amorphous Si51Ta26Ti12Al11 oxide
functional: ML-DFT (r2SCAN)
remark: a learned potential made the glass
formation energy per atom: -2.96 eV per atom

AsBMg3O3 (P6_3/mmc)
functional: ML-r2SCAN+rVV10
isotope-pure κ_ph at T = 300 K, averaged over directions (BTE, r2SCAN): 5.5 W/(m·K)

As2K2S6Zr (I222)
functional: ML-hybrid DFT (HSE06)
predicted E_g: 2.56 eV

magnesium osmium silicide Mg2Os3Si (R-3m), (0001)-oriented surface
functional: ML-RPBE
ΔE_N (RPBE): -0.72 eV